Estimates for ideal, clean interfaces

{"compound": "W(110) [Pm-3n]/Pt3Ge2(100) [Pnma] junction", "method": "estimated r2SCAN+rVV10", "work of separation [J/m²]": 4.69}
{"compound": "Ag(001) on IrSi(011)", "method": "estimated r2SCAN+rVV10", "remark": "this method has passed no lab check, and failed one on pairs that react", "work of separation [J/m²]": 2.28}
{"compound": "Fm-3m SrS(100) on Pnnm CaBr2(100)", "method": "estimated r2SCAN+rVV10", "work of separation [J/m²]": 0.5}
{"compound": "Ni3C(01-12) [R-3c]/TeO2(101) [P4_12_12] junction", "method": "estimated r2SCAN+rVV10", "remark": "this method failed a lab check: work of separation", "work of separation [J/m²]": 1.74}
{"compound": "Ag(111) on InTaO4(−111)", "method": "estimated r2SCAN+rVV10", "remark": "this method failed a lab check: a work of adhesion's change between two substrates", "work of separation [J/m²]": 0.77}
{"compound": "MoB(001) [I4_1/amd]/TiSi(210) [Pnma] junction", "method": "estimated r2SCAN+rVV10", "work of separation [J/m²]": 3.63}
{"compound": "Pm-3m Ti3AlN(111) on P-3m1 ZrSe2(0001)", "method": "estimated r2SCAN+rVV10", "remark": "this method failed a lab check: work of separation", "work of separation [J/m²]": 1.66}
{"compound": "Pm-3n V3Sb(110) on P21/m ZrTe3(10-1)", "method": "estimated r2SCAN+rVV10", "work of separation [J/m²]": 3.55}
{"compound": "InP(110) [F-43m]/CsBr(100) [Pm-3m] junction", "method": "estimated r2SCAN+rVV10", "work of separation [J/m²]": 0.45}
{"compound": "I41/a BaWO4(001) on Pnnm FeP2(101)", "method": "estimated r2SCAN+rVV10", "work of separation [J/m²]": 0.78}
{"compound": "CuCl(110) [F-43m]/Li3N(10-10) [P6/mmm] junction", "method": "estimated r2SCAN+rVV10", "work of separation [J/m²]": 0.46}
{"compound": "In(101) [I4/mmm]/PdSb2(111) [Pa-3] junction", "method": "estimated r2SCAN+rVV10", "work of separation [J/m²]": 2.09}